Learned estimates of DFT results for known or invented materials (not first-principles results):

formula	symmetry	functional	formation enthalpy with spin-orbit coupling [eV per atom]
Sm₂Ba(SO₄)₂(TeO₃)₂	No. 2	ML-r²SCAN	-2.3